At the ML-r²SCAN level, lanthanum metaphosphate in Pnma (at 300 K) shows a median group velocity v_g of the heat carriers of 2.42 km/s. At the ML-r²SCAN level, the calcium copper uranium oxide Ca2CuUO6 in I4/m (at 300 K) shows a median group velocity v_g of the heat carriers of 2.66 km/s.